Machine-learning estimates, not calculations

[estimated r²SCAN+rVV10] cubic tantalum carbide (100) grown on cubic barium magnesium tungstate (110) (remark: this method failed a lab check: work of separation): work of separation = 1.01 J/m²